formula & theory & remark & electron barrier [eV] \\
\hline
HfSiS/ML ZrSe$_3$ junction & ML-r²SCAN+rVV10 with HSE06 band edges & this method failed a lab check & 0.4 \\
Bi(0001)/ML HfSe$_2$ junction & ML-r²SCAN+rVV10 with HSE06 band edges & this method failed a lab check & 0.2 \\
monolayer GaS on Ru(10-10) & ML-r²SCAN+rVV10 with HSE06 band edges & this method failed a lab check & 0.9 \\
monolayer HfSe2 on Mg(0001) & ML-r²SCAN+rVV10 with HSE06 band edges & this method failed a lab check & 0.2 \\
Cu(111)/ML BiOCl junction & ML-r²SCAN+rVV10 with HSE06 band edges & this method failed a lab check & -0.2 \\
Rh(111)/ML WSSe (S side down) junction & ML-r²SCAN+rVV10 with HSE06 band edges & this method failed a lab check & 0.8 \\
Zn(10$\bar{1}$0)/ML phosphorene junction & ML-r²SCAN+rVV10 with HSE06 band edges & this method failed a lab check & 0.4 \\
Cd(10$\bar{1}$0)/ML PtS$_2$ junction & ML-r²SCAN+rVV10 with HSE06 band edges & this method failed a lab check & 0.7 \\
monolayer ZrS3 on Sn(100) & ML-r²SCAN+rVV10 with HSE06 band edges & this method failed a lab check & 0.1 \\
Ga(010)/ML PdS$_2$ junction & ML-r²SCAN+rVV10 with HSE06 band edges & this method failed a lab check & 0.6 \\
TiC(100)/ML ZrS$_2$ junction & ML-r²SCAN+rVV10 with HSE06 band edges & this method failed a lab check & 0.3 \\
graphite/ML phosphorene junction & ML-r²SCAN+rVV10 with HSE06 band edges & this method failed a lab check & 0.7 \\
Ru(10$\bar{1}$0)/ML phosphorene junction & ML-r²SCAN+rVV10 with HSE06 band edges & this method failed a lab check & 0.6 \\
CoSi$_2$(110)/ML SnSe$_2$ junction & ML-r²SCAN+rVV10 with HSE06 band edges & this method failed a lab check & 0.3 \\
NiSi$_2$(110)/ML BiOCl junction & ML-r²SCAN+rVV10 with HSE06 band edges & this method failed a lab check & -0.1 \\
NiTe$_2$/ML ZrS$_3$ junction & ML-r²SCAN+rVV10 with HSE06 band edges & this method failed a lab check & 0.2 \\
monolayer MoTe2 on PtTe & ML-r²SCAN+rVV10 with HSE06 band edges & this method failed a lab check & 1.0 \\
Td-WTe$_2$/ML ZrNCl junction & ML-r²SCAN+rVV10 with HSE06 band edges & this method failed a lab check & 0.2 \\
Y(0001)/ML GaS junction & ML-r²SCAN+rVV10 with HSE06 band edges & this method failed a lab check & 1.6 \\
PtTe/ML WSSe (S side down) junction & ML-r²SCAN+rVV10 with HSE06 band edges & this method failed a lab check & 0.8 \\
IrTe$_2$/ML PtS$_2$ junction & ML-r²SCAN+rVV10 with HSE06 band edges & this method failed a lab check & 0.9 \\
MoSi$_2$(110)/ML GaS junction & ML-r²SCAN+rVV10 with HSE06 band edges & this method failed a lab check & 0.5 \\
In(101)/ML WSi$_2$N$_4$ junction & ML-r²SCAN+rVV10 with HSE06 band edges & this method failed a lab check & 0.8 \\
Au(111)/ML SnSe$_2$ junction & ML-r²SCAN+rVV10 with HSE06 band edges & this method failed a lab check & 0.0 \\